Provenance: each value below was estimated by a machine-learned model emulating the named method, and none was calculated or measured. Some random noise has been added.

Estimated segregation energy (energy change on moving the dopant from inside the semiconductor to its most stable interface site) for Zr at an interstitial site at the junction of a-Al0.9Mg0.1O1.45 and SiGe(001) (remark: an idealized interface; a learned potential made the glass) (ML-predicted DFT-r2SCAN): -3.19 eV.
Going by ML-predicted DFT-r2SCAN, the interface segregation energy (lowest-energy interface site minus semiconductor bulk site) for one Be atom in place of a host Si atom at the interface of Si(111) with an overlayer of Ti3Rh5 (relaxed from COD 1523696) (remark: an idealized interface) should be -1.6 eV.
For the segregation energy (energy change on moving the dopant from inside the semiconductor to its most stable interface site) of an extra Co atom between lattice sites at the junction of Y5Ge3 and Si(001) (remark: an idealized interface), ML-predicted DFT-r2SCAN yields about -1.9 eV.
For interstitial Cl at the Ge(001) face beneath a layer of VNi2 (remark: an idealized interface), the ML-predicted DFT-r2SCAN interfacial segregation energy (energy at the preferred interface site, taking the semiconductor interior as zero) is -2.2 eV.
